Estimates, from a fitted model

# ML-estimated atomic volume [Å³]
Li₄H₅V is 8.75
Sr7La6Cu9O25 is 13.49
Rb₇TbPbBr₆Cl₆ is 36.2
MnSi₄Ga₂H₁₆N₄O₄ is 10.97